Estimated by a model fitted to DFT

ML-r2SCAN+rVV10 run on C2/m TiO(20-1) on Fm-3m BaO(100) (remark: this method failed a lab check: work of separation) finished: interface separation energy = 1.4 J/m2
ML-r2SCAN+rVV10 run on cubic LaRh2(100)/orthorhombic Sr2Ta2O7(010) stack (remark: this method failed a lab check: work of separation) finished: interface separation energy = 1.11 J/m2
ML-r2SCAN+rVV10 run on cubic Fe(110)/monoclinic ZrS3(001) stack (remark: this method failed a lab check: work of separation) finished: interface separation energy = 2.34 J/m2
ML-r2SCAN+rVV10 run on orthorhombic SrRuO3(010)/hexagonal Re(10-11) stack finished: interface separation energy = 4.36 J/m2